Estimated by a model fitted to DFT

Au_i migration in rhombohedral lithium tantalate (No. 161) (charge state +3) was studied in estimated r2SCAN, where its migration barrier equals 2.04 eV.

Vacancy-mediated niobium diffusion on the yttrium sublattice in bixbyite yttrium oxide (No. 206) (charge state -2) was studied in estimated r2SCAN, where its migration barrier equals 3.15 eV.

Within ML-estimated HSE06, Zr migration by the interstitial mechanism in Y3Al5O12 (Ia-3d) (garnet, charge +4) is found to have a migration barrier of 1.65 eV.

Vacancy-mediated fluorine diffusion on the arsenic sublattice in ordered zinc-blende In0.5Ga0.5As (No. 115) (charge state -1) was studied in surrogate r2SCAN, where its migration barrier equals 2.37 eV.

Within ML-predicted r2SCAN, Br_i migration in zinc-blende boron nitride (No. 216) (charge state +1) is found to have a migration barrier of 2.82 eV.

N_i migration in 3C-silicon carbide (No. 216) (charge state -2) was studied in surrogate r2SCAN, where its migration barrier equals 2.23 eV.

Ru_i migration in bulk 2H-molybdenum disulfide (No. 194) (charge state +3) was studied in ML-predicted r2SCAN, where its migration barrier equals 1.32 eV.

Within ML-predicted r2SCAN, He_i migration in fluorite-type cobalt disilicide (No. 225) is found to have a migration barrier of 0.28 eV.

Within ML-predicted r2SCAN, vacancy-mediated selenium diffusion on the tungsten sublattice in tungsten is found to have a migration barrier of 2.18 eV.

Within estimated r2SCAN, vanadium migration by the interstitial mechanism in Cu2O (Pn-3m) (cuprite, charge +1) is found to have a migration barrier of 0.79 eV.

Within surrogate HSE06, B_i migration in orthorhombic disilicon dinitride oxide (No. 36) (charge state +1) is found to have a migration barrier of 1.68 eV.

Co_i migration in bixbyite scandium oxide (No. 206) (charge state +2) was studied in estimated r2SCAN, where its migration barrier equals 1.69 eV.

Within surrogate r2SCAN, Al_i migration in zinc-blende ZnS (No. 216) (charge state +1) is found to have a migration barrier of 1.07 eV.

Within surrogate r2SCAN, C_i migration in silicon (charge state -1) is found to have a migration barrier of 0.56 eV.

Mn migration by the interstitial mechanism in In2O3 (Ia-3) (bixbyite, charge +1) was studied in ML-r2SCAN, where its migration barrier equals 0.69 eV.

Within ML-estimated r2SCAN, Mo_i migration in β-gallium oxide (No. 12) (charge state +3) is found to have a migration barrier of 1.38 eV.

Within ML-predicted r2SCAN, Sc_i migration in rhombohedral lanthanum aluminate (No. 167) (charge state +1) is found to have a migration barrier of 1.27 eV.

Li migration by the vacancy mechanism in BAs (F-43m) (zinc-blende, on B's site, paired with a vacancy of B, charge -1) was studied in ML-HSE06, where its migration barrier equals 3.59 eV.

Pd_i migration in wurtzite beryllium oxide (No. 186) (charge state +1) was studied in surrogate r2SCAN, where its migration barrier equals 0.93 eV.

Pd_i migration in indium phosphide (charge state +1) was studied in ML-r2SCAN, where its migration barrier equals 0.47 eV.

Vacancy-mediated niobium diffusion on the zinc sublattice in zinc oxide (charge state -1) was studied in estimated r2SCAN, where its migration barrier equals 1.64 eV.

In_i migration in polar orthorhombic hafnium oxide (No. 29) (charge state +1) was studied in ML-estimated r2SCAN, where its migration barrier equals 1.67 eV.

Ar migration by the interstitial mechanism in AlAs (F-43m) (zinc-blende, charge 0) was studied in ML-predicted HSE06, where its migration barrier equals 1.15 eV.

Within surrogate r2SCAN, Cr_i migration in zinc telluride (charge state +1) is found to have a migration barrier of 0.55 eV.